Surrogate-model predictions

Q: What does ML-estimated r2SCAN+rVV10 give for TiO$_{2}$(100) [P4$_{2}$/mnm] on SiC(110) [F$\bar{4}$3m]?
A: The ideal work of separation is 1.6 J/m².

Task: estimate the ML-estimated r2SCAN+rVV10 result for Fm-3m Ni(111) on R-3 Ba2BiSbO6(11-20) (remark: this method failed a lab check: work of separation).
Answer: ideal work of separation 1.7 J/m²

Q: What does ML-estimated r2SCAN+rVV10 give for PtTe(0001) on Ti$_{6}$O(0001)?
A: The ideal work of separation is 2.51 J/m².

Q: What does ML-estimated r2SCAN+rVV10 give for Sn(101) on PtO$_{2}$(100) (remark: this method failed a lab check: work of separation)?
A: The ideal work of separation is 2.85 J/m².

Q: What does ML-estimated r2SCAN+rVV10 give for ThN(100) on hexagonal NbN(10$\bar{1}$1)?
A: The ideal work of separation is 2.32 J/m².

Q: What does ML-estimated r2SCAN+rVV10 give for Ti$_{3}$AlC$_{2}$(0001) on RbTbSe$_{2}$(0001) (remark: this method failed a lab check: work of separation)?
A: The ideal work of separation is 0.45 J/m².

Task: estimate the ML-estimated r2SCAN+rVV10 result for Zn(0001) in contact with V-terminated V$_{2}$AlC(0001) (211 MAX type) (remark: this method has passed no lab check, and failed one on pairs that react).
Answer: ideal work of separation 3.33 J/m²

Q: What does ML-estimated r2SCAN+rVV10 give for YMg(111) on TiW(111) [bcc (111)]?
A: The ideal work of separation is 3.15 J/m².